Approximate values from a learned model for possibly hypothetical materials:

With ML-r²SCAN+U, we obtain for Ca1 Co1 F6 K2 [I4/mmm] a separation between the lowest conduction band and the next one of the same spin of 1.1 eV.
With ML-r²SCAN+rVV10, we obtain for Gd3Tl9Sn3Se14 [Pbam] a separation between the lowest conduction band and the next one of the same spin of 0.1 eV.
With ML-r2SCAN, we obtain for Ho14 Mn7 S30 Yb1 [Pca21] a separation between the lowest conduction band and the next one of the same spin of 0.0 eV.
Calculations on K4 Ni7 O24 P6 [Cm] with ML-r²SCAN+U yield a separation between the lowest conduction band and the next one of the same spin of 0.0 eV.